Task: estimate the ML-r²SCAN and r²SCAN+rVV10 result for ordered Ca0.2Sr0.8Se (Immm).
Answer: highest polar longitudinal frequency 230 cm-1